Predictions of a model fitted to DFT for known or invented materials:

Calculations on the (10-2) facet of Cd2 Dy2 S1 Se4 in #2 with ML-r2SCAN (remark: 4f levels left out) yield an ionization energy of 5.85 eV.
With ML-r2SCAN, we obtain for the (021) facet of Ba1 O3 U1 in #8 an ionization energy of 2.22 eV.
With ML-PBEsol, we obtain for the (013) facet of La1 Lu1 O3 in #62 an ionization energy of 5.29 eV.
With ML-r2SCAN, we obtain for the (100) surface of GaMo4Se4S4 in F-43m an ionization energy of 5.24 eV.